Output of a DFT surrogate for possibly hypothetical materials.

1. intermetallic LuAu4 in I4/m, #87: ML-DFT-r2SCAN intrinsic resistivity at 300 K 9.6 μΩ·cm